Within ML-GGA-PBEsol, In$_2$Ga$_{15}$Cu$_6$Sn$_3$W$_4$ in Fmm2 is found to have a K$_0$ of 112 GPa.
Within ML-r²SCAN+rVV10 with HSE06 band edges, the monolayer SnO/Zn (0001) interface (remark: this method failed a lab check) is found to have a Schottky barrier Φ$_n$ of 1.6 eV.
Within ML-r²SCAN, NaInGaSi$_2$N$_5$ (001) in P2$_1$ is found to have a valence band maximum below the vacuum level of 4.4 eV.
C$_{14}$H$_{14}$P$_2$O$_3$ in P$\bar{1}$ was studied in ML-r²SCAN+rVV10, where its effective mass (holes) equals 9 m₀.
Si$_2$B$_{11}$P in Cm was studied in ML-r²SCAN, where its shear modulus G equals 170 GPa.
Within ML-r²SCAN, Ni and Pd on each other's sites in Ni7Pd in Fm-3m (charge: 0) is found to have a close anti-site pair energy of -0.2 eV.
Within ML-r²SCAN, the crystalline Rh/ZrO$_2$ interface, with 2 interfacial O atoms per nm² (remark: a learned potential made the glass; this method failed a lab check) is found to have an effective work function of the metal on the dielectric of 5.1 eV.
Within ML-r²SCAN, GeSiON2 in Cm is found to have an effective mass of electrons of 0.4 m₀.